Estimated by a model fitted to DFT

bixbyite In2O3, C_O-Cu_In complex by ML-HSE06 (remark: shallow levels aren't counted) => ε(+4/+2) above the valence band maximum 1.76 eV
alpha-quartz SiO2 (P3221), I on the O sublattice paired with the Zr_Si substitutional defect at nearest-neighbour distance by ML-predicted HSE06 => binding energy in the neutral charge state 0.96 eV
polar orthorhombic HfO2, Cr_i defect in the first coordination shell of a vacant Hf site by ML-estimated HSE06 => stabilization energy of the pair in v_Hf(-1) + Cr_i(+3) → v_Hf–Cr_i(+2) 4.32 eV
bulk 2H-WSe2, Sn at a site normally held by W with N on the Se sublattice as its nearest neighbour by estimated HSE06 (remark: shallow levels aren't counted) => transition level above valence band (0/-1) 0.11 eV
GaAs (F-43m), interstitial Hf [+2], zinc-blende by ML-predicted r2SCAN => migration enthalpy 1.68 eV
litharge-type SnO, Zn at a site normally held by Sn immediately neighbouring a single I atom replacing O by ML-estimated HSE06 => binding energy with the Fermi level at mid-gap 0.72 eV
zircon (ZrSiO4), complex of a single F atom replacing O and one Ag atom in place of a host Si atom at nearest-neighbour separation by ML-HSE06 => binding energy (positive if they attract) (between neutral defects) 5.92 eV
AlN (P63mc), Sb_Al–V_Al complex carrying total charge -1, wurtzite by ML-predicted r2SCAN => migration barrier 3 eV
rutile SnO2 (P42/mnm), K_Sn-Si_Sn complex by estimated HSE06 (remark: shallow levels aren't counted) => distance of the +2/+1 level below the conduction band 2.65 eV
wurtzite GaN, nearest-neighbor pair of a C_i interstitial and a Mo atom occupying a Ga site by ML-estimated HSE06 => binding energy of the neutral pair 1.58 eV
ZrN, Cl_Zr bound to a nearest-neighbour Zr vacancy, rock-salt by estimated r2SCAN => migration energy 3.22 eV
β-Ga2O3 (C2/m), substitutional La on the Ga sublattice next to Te replacing an O atom by estimated HSE06 (remark: shallow levels aren't counted) => +5/+4 thermodynamic level (from VBM) 0.45 eV